# Predictions of a model fitted to DFT for real and hypothetical materials (not first-principles results)

Formula	Symmetry	Case	Functional	Remark	Result
BaW3O10	P21/c	neutral V_W, W-rich	ML-r2SCAN meta-GGA	-	defect formation enthalpy ΔHf 12.9 eV
La2Ta2Bi2O11	P-1	-	ML-r2SCAN meta-GGA	without LO-TO splitting	highest-frequency Γ mode without LO–TO splitting 837 cm^-1
rhombohedral MgCN2(01-12)/orthorhombic V2B3(111)	-	-	ML-r2SCAN+rVV10	this method failed a lab check	work of separation 1.0 J/m2
Y3Cu4Al7	C2/m	pair of Cu_Al and Al_Cu antisite defects, charge: 0	ML-r2SCAN meta-GGA	-	formation energy of a pair of neighbouring anti-site defects 0.4 eV
Ruddlesden-Popper Ca3Ti2O7	-	vanadium atom occupying a titanium lattice site	ML-r2SCAN with HSE06 band edges	further charges may be stable	(0/1-) level relative to the valence band maximum 3.3 eV
Ag3SeS	P-1	-	ML-HSE06 hybrid DFT	-	predicted energy gap 0.0 eV
RhPdBe2	Fm-3m	-	ML-r2SCAN meta-GGA	-	plasma frequency 6.8 eV
NiGe4	I4/m	-	ML-r2SCAN meta-GGA	-	predicted energy gap 0.0 eV
ordered InGe0.75Si1.25	Pc	-	ML-r2SCAN meta-GGA	-	compression modulus 66 GPa
crystalline HfWC2/a-HfO2 interface, with 4.5 O/nm² at the interface	-	-	ML-r2SCAN meta-GGA	a learned potential made the glass; this method failed a lab check	effective work function (EWF) 3.9 eV
amorphous tantalum silicon yttrium oxide (Si/(Ta+Si+Y) = 0.42, Y/(Ta+Si+Y) = 0.13)	-	-	ML-HSE06 hybrid DFT	a learned potential made the glass	predicted gap with tail states 5.0 eV
InxAl1−xAs (x = 0.5)–HgxCd1−xS (x = 0.1875) heterointerface, coherently strained to (110)-oriented InP	-	-	ML-HSE06 + SOC	this method failed a lab check	VBO (In0.5Al0.5As − Hg0.1875Cd0.8125S) 1.0 eV
amorphous strontium silicon oxide (Sr0.79Si0.21O1.21)	-	-	ML-r2SCAN with HSE06's shift	a learned potential made the glass; this method failed a lab check	predicted E_Tauc 4.5 eV
Sr3Cu6Pt2Rh	P-4	-	ML-r2SCAN meta-GGA	-	average linear thermal expansion coefficient at 300 K 14 ppm/K
ordered Hf0.5Ti0.5Zn	P4/mmm	-	ML-r2SCAN meta-GGA	-	compression modulus 122 GPa
a-Hf0.9Mg0.1O1.9–InSb interface	-	-	ML-r2SCAN with hybrid band edges	a learned potential made the glass; this method failed a lab check	conduction band offset (Hf0.9Mg0.1O1.9 relative to InSb) 3.3 eV
amorphous aluminum tantalum silicon oxide (Ta/(Al+Ta+Si) = 0.39, Si/(Al+Ta+Si) = 0.11)	-	-	ML-r2SCAN+rVV10	a learned potential made the glass	material density 5.3 g/cm^3
1L-SnS/Zn(0001)	-	-	ML-r2SCAN+rVV10 with HSE06 band edges	this method failed a lab check	electron Schottky barrier 0.9 eV
amorphous aluminum hafnium lanthanum oxide (Hf/(Al+Hf+La) = 0.36, La/(Al+Hf+La) = 0.28)	-	-	ML-r2SCAN meta-GGA	a learned potential made the glass	static dielectric constant 17
C6H11NO	C2/c	-	ML-r2SCAN+rVV10	without LO-TO splitting	highest-frequency Γ mode without LO–TO splitting 3208 cm^-1
ordered CdSn0.5Si0.5As2	I-4	B_Sn	ML-r2SCAN+rVV10 with HSE06 band edges	further charges may be stable	(0/1-) level relative to the valence band maximum 0.0 eV
tetragonal NbO2(100)/tetragonal CuGaTe2(110)	-	-	ML-r2SCAN+rVV10	this method failed a lab check	work of separation 0.6 J/m2
Ba2SiTe5	Cm	-	ML-r2SCAN+rVV10	-	enthalpy of formation -1.1 eV atom⁻¹
monazite-type NdAsO4	-	-	ML-HSE06 hybrid DFT	-	optical dielectric constant 3.4
cubic BaZrO3(110) covered by α-MoB(001)	-	-	ML-r2SCAN+rVV10 with HSE06 band edges	this method failed a lab check	electron Schottky barrier 1.0 eV
a-Se-As-Ta (34 at.% As and 25 at.% Ta, balance Se)	-	-	ML-r2SCAN+rVV10	a learned potential made the glass	Young modulus 37 GPa
Mg2Be2ZnS5	R-3	-	ML-r2SCAN+rVV10	-	conduction-band effective mass 0.5 m₀
amorphous silicon boron zirconium oxide (Si0.81B0.15Zr0.04O1.925)	-	-	ML-r2SCAN+rVV10	a learned potential made the glass	material density 2.3 g/cm^3
amorphous bismuth lead titanium oxide (Pb/(Bi+Pb+Ti) = 0.26, Ti/(Bi+Pb+Ti) = 0.1)	-	-	ML-r2SCAN meta-GGA	a learned potential made the glass	static dielectric constant 23
K2Pd3Se4 (115) surface	Fmmm	-	ML-r2SCAN meta-GGA	-	ionisation energy 4.6 eV
Ca2Ni3Rh	R-3m	-	ML-r2SCAN meta-GGA	-	predicted energy gap 0.0 eV
Tm3CrO6 (12-32) surface	R-3	-	ML-r2SCAN meta-GGA	-	surface energy 1.6 J/m2